{"compound": "Br₄I₂In₃La", "space_group": "P2/c", "method": "ML-r2SCAN+rVV10", "vibrational free energy (100 K) [meV/atom]": -1.1}
{"compound": "SrMgMnTe3", "space_group": "Cmcm", "method": "ML-r2SCAN+rVV10", "vibrational free energy (100 K) [meV/atom]": 13.5}
{"compound": "C₆Cs₂N₆ReSc", "space_group": "Fm3̄m", "method": "ML-r²SCAN", "vibrational free energy (100 K) [meV/atom]": 89.9}
{"compound": "RhOF", "space_group": "Pmmn", "method": "ML-r2SCAN+rVV10", "vibrational free energy (100 K) [meV/atom]": 68.5}
{"compound": "InK₄S₁₄Sn₃", "space_group": "P1̄", "method": "ML-r²SCAN", "vibrational free energy (100 K) [meV/atom]": 29.9}
{"compound": "Cd₂CuGaSe₄", "space_group": "I4̄2m", "method": "ML-r2SCAN+rVV10", "vibrational free energy (100 K) [meV/atom]": 18.3}
{"compound": "KPPtS₄", "space_group": "P4₂/mnm", "method": "ML-r2SCAN+rVV10", "vibrational free energy (100 K) [meV/atom]": 39.0}
{"compound": "AlCrMgO₄ spinel", "space_group": "Imma", "method": "ML-r²SCAN", "vibrational free energy (100 K) [meV/atom]": 83.2}
{"compound": "Ni₃O₈V₂", "space_group": "Cm", "method": "ML-r2SCAN+U", "vibrational free energy (100 K) [meV/atom]": 71.6}
{"compound": "CaCu₄Sb", "space_group": "F4̄3m", "method": "ML-r²SCAN", "vibrational free energy (100 K) [meV/atom]": 19.1}
{"compound": "HfN₂Zn", "space_group": "Pnma", "method": "ML-r²SCAN", "vibrational free energy (100 K) [meV/atom]": 60.5}
{"compound": "GeH₂", "space_group": "P6₃mc", "method": "ML-r2SCAN+rVV10", "vibrational free energy (100 K) [meV/atom]": 147.5}
{"compound": "Mo4NiP", "space_group": "P4/mcc", "method": "ML-r²SCAN", "vibrational free energy (100 K) [meV/atom]": 36.4}
{"compound": "O₂SbTl", "space_group": "C2/c", "method": "ML-r2SCAN+rVV10", "vibrational free energy (100 K) [meV/atom]": 39.2}
{"compound": "F₄Hf", "space_group": "P2₁/c", "method": "ML-r2SCAN+U+rVV10", "vibrational free energy (100 K) [meV/atom]": 55.0}
{"compound": "CeI₄Tl", "space_group": "Pnna", "method": "ML-r2SCAN+rVV10", "vibrational free energy (100 K) [meV/atom]": -2.4}
{"compound": "Nb₂O₆Pt", "space_group": "R3m", "method": "ML-r²SCAN", "vibrational free energy (100 K) [meV/atom]": 64.7}
{"compound": "ClCo₂H₃O₃", "space_group": "C2/m", "method": "ML-r2SCAN+U", "vibrational free energy (100 K) [meV/atom]": 140.0}
{"compound": "CdMgSe₄Zn₂", "space_group": "I4̄2m", "method": "ML-r²SCAN", "vibrational free energy (100 K) [meV/atom]": 22.8}
{"compound": "MgO₃Pt", "space_group": "R3̄", "method": "ML-r²SCAN", "vibrational free energy (100 K) [meV/atom]": 73.7}
{"compound": "CuO₂Sc", "space_group": "R3̄m", "method": "ML-r²SCAN", "vibrational free energy (100 K) [meV/atom]": 59.8}
{"compound": "O₈S₂Sn₃", "space_group": "P6₃mc", "method": "ML-r²SCAN", "vibrational free energy (100 K) [meV/atom]": 72.1}
{"compound": "CuSbSe", "space_group": "P4/nmm", "method": "ML-r²SCAN", "vibrational free energy (100 K) [meV/atom]": 13.3}
{"compound": "F₂Ni₃O₁₀Se₄", "space_group": "C2/m", "method": "ML-r2SCAN+U", "vibrational free energy (100 K) [meV/atom]": 62.7}
{"compound": "KPaF6", "space_group": "R-3", "method": "ML-r²SCAN", "vibrational free energy (100 K) [meV/atom]": 35.3}
{"compound": "CaSc(BO3)2", "space_group": "R-3", "method": "ML-r²SCAN", "vibrational free energy (100 K) [meV/atom]": 86.6}
{"compound": "Ge₅Pb₂", "space_group": "P4/mbm", "method": "ML-r²SCAN", "vibrational free energy (100 K) [meV/atom]": 13.3}
{"compound": "O₈Sr₃Ta₂", "space_group": "R3̄m", "method": "ML-r²SCAN", "vibrational free energy (100 K) [meV/atom]": 55.1}
{"compound": "AsOSmTa", "space_group": "P4/nmm", "method": "ML-r²SCAN", "vibrational free energy (100 K) [meV/atom]": 36.3}
{"compound": "InOSbSr", "space_group": "P6₃mc", "method": "ML-r²SCAN", "vibrational free energy (100 K) [meV/atom]": 25.4}
{"compound": "B₂O₄Sr", "space_group": "P2₁", "method": "ML-r²SCAN", "vibrational free energy (100 K) [meV/atom]": 107.7}
{"compound": "Cl₂Ga₄Nb₂O₁₃Tl₂", "space_group": "P3̄c1", "method": "ML-r²SCAN", "vibrational free energy (100 K) [meV/atom]": 59.8}